# Output of a DFT surrogate for possibly hypothetical materials (not calculations)

gallium antimonide (001) covered by AuGa2 / ML-DFT (r2SCAN) / interfacial energy γ 0.59 J m-2